Rough figures, taken from calculations and perturbed at random

ferroelectric orthorhombic hafnium dioxide, O_i–F_O center by approximate HSE06 (remark: the host may rearrange around F_O–O_i(+2)) -> E_bind (F_O^{+} + O_i^{+} ⇌ (F_O–O_i)^{2+}, positive means attraction) -0.03 eV
sapphire (aluminium oxide), Zn_Al–La_Al center by approximate HSE06 (remark: the host may rearrange around La_Al–Zn_Al(+2)) -> (2+/+) double donor level above the valence band 0.19 eV
diamond cubic elemental silicon (#227), Si_i–Ge_Si center by approximate HSE06 -> E_bind (E_F = E_v + E_g/2, positive means attraction) 0.49 eV
monoclinic gallia, H_i–Sn_Ga center by approximate HSE06 -> E_bind (neutral defects, positive means attraction) 0.25 eV
w-aluminium nitride, N_i–Sc_Al center by approximate HSE06 -> (2+/+) double donor level above the valence band 0.86 eV
alpha-quartz silicon dioxide, H_i–Vac_O center by approximate HSE06 -> (+/-) transition level above the valence band 5.06 eV
4H-carborundum, Be_Si–Al_Si center by approximate HSE06 -> E_bind (neutral defects, positive means attraction) 0.08 eV
bixbyite In2O3 (Ia-3), F on O's site next to Mg on In's site by approximate HSE06 -> (+/0) donor level above the valence band -0.23 eV
2H-molybdenum(IV) sulfide (#194), F_S–Cl_S center by approximate HSE06 -> E_bind (E_F = E_v + E_g/2, positive means attraction) -0.06 eV
hexagonal gallium(III) nitride, In_Ga–F_N center by approximate HSE06 -> (2+/0) transition level above the valence band 2.65 eV
fluorite-type calcium difluoride, migration of the Si_Ca–Vac_Ca pair, neutral by approximate r2SCAN -> E_m (3D) 1.75 eV
zinc-blende ZnS, Mg hopping between interstitial positions, +2 charge state by approximate r2SCAN -> E_m (3D) 0.34 eV
zinc-blende gallium(III) arsenide (#216), Vac_As–In_Ga center by approximate HSE06 (remark: v_As can rearrange into a lower defect) -> E_bind (In_Ga^{0} + Vac_As^{-} ⇌ (In_Ga–Vac_As)^{-}, positive means attraction) 0.48 eV
boron nitride (#216), H_i–H_i center by approximate HSE06 -> (2+/0) transition level above the valence band 1.45 eV
germanium-I, Bi_Ge–Al_Ge center by approximate HSE06 -> E_bind (Al_Ge^{-} + Bi_Ge^{+} ⇌ (Al_Ge–Bi_Ge)^{0}, positive means attraction) 0.16 eV
zircon (ZrSiO4), Vac_O–Al_Si center by approximate HSE06 -> (0/-) acceptor level above the valence band 3.5 eV
cubic yttrium(III) oxide (#206), Vac_O–F_O center by approximate HSE06 (remark: F_O–v_O(-1) has rearranged away from the named sites) -> (-/2-) double acceptor level above the valence band 5.78 eV
wurtzite ZnO (P63mc), Cu on Zn's site next to S on O's site by approximate HSE06 (remark: Cu_Zn–S_O(+4) may not be converged; Cu_Zn–S_O can rearrange into a lower defect) -> (4+/2+) transition level above the valence band 0.17 eV
sinoite (disilicon dinitride oxide), Vac_Si–Vac_O center by approximate HSE06 (remark: the host may rearrange around v_O–v_Si(+2); a lower state of v_O–v_Si(+2) may be missing; a lower state of v_Si(+1) may be missing; v_Si can rearrange into a lower defect) -> E_bind (p-type limit, E_F = E_v, positive means attraction) 2.98 eV
La2O3 (P-3m1), Al migration by the interstitial mechanism, hexagonal, charge +3 by approximate r2SCAN (remark: The lowest form distorts the whole of the smaller supercell, so paths through it had only the larger one's lighter search; The lowest form's or the saddle's largest moves, in the smaller cell and then in HSE06, add up to over 0.8 Å, so HSE06's value is less sure) -> migration barrier in the (0 0 1) plane 1.39 eV
zinc-blende indium(III) phosphide, Cd_In–Cd_In center by approximate HSE06 (remark: the host may rearrange around Cd_In–Cd_In(+1)) -> (+/-) transition level above the valence band 0.05 eV
m-zirconium oxide, Vac_O–Vac_O center by approximate HSE06 -> (-/2-) double acceptor level above the valence band 5.58 eV
anatase titania, migration of the C_O–Vac_O pair, neutral by approximate HSE06 -> migration energy along [0 1 0] 2.08 eV
carbon (#227), Vac_C–B_C center by approximate HSE06 -> E_bind (B_C^{-} + Vac_C^{2+} ⇌ (B_C–Vac_C)^{+}, positive means attraction) 3.11 eV
2H-WS2 (P63/mmc), vacancy of W next to interstitial H by approximate HSE06 -> E_bind (Vac_W^{-} + H_i^{+} ⇌ (Vac_W–H_i)^{0}, positive means attraction) 1.92 eV
YF3 (Pnma), Ti migration by the interstitial mechanism, orthorhombic, charge +2, unpaired electrons: 2 by approximate r2SCAN -> migration energy along [0 1 0] 1.32 eV
ordered Hf0.5Zr0.5O2 (#7), C_O–Al_Hf center, an ordered alloy by approximate HSE06 -> E_bind (Al_Hf^{-} + C_O^{+} ⇌ (Al_Hf–C_O)^{0}, positive means attraction) 1.35 eV
2H-tungsten(IV) selenide (#194), H_i–Cl_Se center by approximate HSE06 -> E_bind (neutral defects, positive means attraction) 0.52 eV